ML-r2SCAN meta-GGA gives nickel containing dissolved bromine at 700 kelvin a Gibbs free energy of grain boundary segregation of -1.25 eV.
ML-r2SCAN meta-GGA predicts that S in Ti at 900 K has a Gibbs free energy of grain boundary segregation of -0.47 eV.
ML-r2SCAN meta-GGA gives rhodium containing dissolved nickel at 400 kelvin a Gibbs free energy of grain boundary segregation of -0.20 eV.
ML-r2SCAN meta-GGA predicts that aluminum containing dissolved zinc at 700 kelvin has a Gibbs free energy of grain boundary segregation of -0.16 eV.